Within ML-r²SCAN, ordered Hf$_{0.125}$Ti$_{0.875}$O$_2$ in No. 71 is found to have a largest frequency gap in the phonon band structure of 19 cm-1.
Nd$_2$SiMnO$_6$ in No. 14 was studied in ML-r²SCAN+U, where its largest frequency gap in the phonon band structure equals 38 cm-1.
Within ML-r²SCAN, FrTlF2 in C2/m is found to have a largest frequency gap in the phonon band structure of 21 cm-1.
Within ML-r²SCAN+rVV10, KInI$_4$ in No. 52 is found to have a largest frequency gap in the phonon band structure of 44 cm-1.
Within ML-r²SCAN+rVV10, Sc$_2$CuF$_{12}$ in No. 2 is found to have a largest frequency gap in the phonon band structure of 34 cm-1.
FeSe in No. 67 was studied in ML-r²SCAN+rVV10, where its largest frequency gap in the phonon band structure equals 12 cm-1.
Pu$_4$ZrO$_{10}$ in No. 166 was studied in ML-r²SCAN, where its largest frequency gap in the phonon band structure equals 7 cm-1.
MgZn2As2 in P-3m1 was studied in ML-r²SCAN, where its largest frequency gap in the phonon band structure equals 1 cm-1.
Within ML-r²SCAN, AgCuSc2S4 in P-6m2 is found to have a largest frequency gap in the phonon band structure of 9 cm-1.
Sr$_2$AlTaS$_6$ in No. 14 was studied in ML-r²SCAN, where its largest frequency gap in the phonon band structure equals 35 cm-1.
MgCaS$_2$ in No. 115 was studied in ML-r²SCAN, where its largest frequency gap in the phonon band structure equals 7 cm-1.
CsLiAc$_2$O$_4$ in No. 63 was studied in ML-r²SCAN, where its largest frequency gap in the phonon band structure equals 22 cm-1.
Within ML-r²SCAN+U, V2AlO4 in Cmcm is found to have a largest frequency gap in the phonon band structure of 11 cm-1.
CsNaSeF6 in P312 was studied in ML-r²SCAN, where its largest frequency gap in the phonon band structure equals 55 cm-1.
Within ML-r²SCAN, KIO$_4$ in No. 62 is found to have a largest frequency gap in the phonon band structure of 425 cm-1.
ScBiSO2 in P21/m was studied in ML-r²SCAN+rVV10, where its largest frequency gap in the phonon band structure equals 0 cm-1.
Within ML-r²SCAN, Rb$_2$Be(As$_2$O$_4$)$_2$ in No. 62 is found to have a largest frequency gap in the phonon band structure of 80 cm-1.
RbSbS$_2$ in No. 166 was studied in ML-r²SCAN+rVV10, where its largest frequency gap in the phonon band structure equals 13 cm-1.
AlB2 in P42/mcm was studied in ML-r²SCAN, where its largest frequency gap in the phonon band structure equals 18 cm-1.
Within ML-r²SCAN+rVV10, Cu$_3$(MoO$_3$)$_2$Br$_2$ in No. 12 is found to have a largest frequency gap in the phonon band structure of 142 cm-1.
Within ML-r²SCAN, Rh$_8$In$_2$As in No. 123 is found to have a largest frequency gap in the phonon band structure of 4 cm-1.
Ba$_5$Te$_3$ in No. 193 was studied in ML-r²SCAN+rVV10, where its largest frequency gap in the phonon band structure equals 0 cm-1.
Within ML-r²SCAN+U, NdTiCoHgO6 in P3 is found to have a largest frequency gap in the phonon band structure of 18 cm-1.
Within ML-r²SCAN+U+rVV10, W2SF8 in P1 is found to have a largest frequency gap in the phonon band structure of 67 cm-1.
Bi2O2(TeO3) in Aem2 was studied in ML-r²SCAN+rVV10, where its largest frequency gap in the phonon band structure equals 54 cm-1.
Within ML-r²SCAN, Ca$_2$VSbO$_6$ in No. 146 is found to have a largest frequency gap in the phonon band structure of 41 cm-1.
Within ML-r²SCAN, Nb$_3$Mo$_2$ in No. 139 is found to have a largest frequency gap in the phonon band structure of 0 cm-1.
the neodymium copper bismuth oxide NdCu3Bi4O12 in Im-3, cubic was studied in ML-r²SCAN+U, where its largest frequency gap in the phonon band structure equals 20 cm-1.
Within ML-r²SCAN+rVV10, Mg$_6$N$_2$Te$_3$ in No. 167 is found to have a largest frequency gap in the phonon band structure of 45 cm-1.
Within ML-r²SCAN+rVV10, C$_2$H$_{10}$N$_2$O$_{12}$Be$_4$Zn$_3$ in No. 15 is found to have a largest frequency gap in the phonon band structure of 1689 cm-1.
CaMn$_2$O$_4$ in No. 57 was studied in ML-r²SCAN+U, where its largest frequency gap in the phonon band structure equals 0 cm-1.
LaVO$_4$ in No. 88 was studied in ML-r²SCAN, where its largest frequency gap in the phonon band structure equals 264 cm-1.